ML-r2SCAN gives AgCu$_{3}$Ca$_{4}$ in Pmm2, orthorhombic a formation energy from the elements of -0.1 eV per atom.
ML-r2SCAN predicts that SnZr$_{2}$Y in P4/mmm, tetragonal has a formation energy from the elements of -0.4 eV per atom.
ML-r2SCAN gives Ag2InSn2 in P-1 a formation energy from the elements of 0.1 eV per atom.
ML-r2SCAN gives Pd$_{4}$Mg$_{3}$Sc in P4/mmm, tetragonal a formation energy from the elements of -0.8 eV per atom.